Surrogate-model predictions

We ran ML-r²SCAN+rVV10 on the hexagonal LiNbO2(0001)/orthorhombic CsS(011) interface and found that its work of separation (WoS) is 0.69 J/m².

We ran ML-r²SCAN+rVV10 on the cubic PdGa(110)/cubic MgTe2(110) interface (remark: this method failed a lab check: work of separation) and found that its work of separation (WoS) is 1.53 J/m².